Surrogate-model predictions

When Lu replacing a Hf atom paired with an extra, interstitial O atom in monoclinic HfO2 [P21/c] is calculated with ML-predicted HSE06 (remark: shallow levels aren't counted), the E(-1/-3) − E_VBM is 2.7 eV.
We ran ML-estimated HSE06 on the first-neighbour pair formed by F at an interstitial site and B occupying one C site in zinc-blende SiC (remark: shallow levels aren't counted) and found that its E(0/-1) − E_VBM is 1.94 eV.
We ran ML-predicted HSE06 on an Ag_Al substitution next to arsenic in place of one aluminum atom in α-Al2O3 (remark: shallow levels aren't counted) and found that its location of ε(0/-2) above the valence band edge is 4.7 eV.
We ran ML-predicted HSE06 on the Li_Ga-Na_Ga pair in beta-Ga2O3 (remark: shallow levels aren't counted) and found that its (-3/-4) level measured from the valence band maximum is 2.99 eV.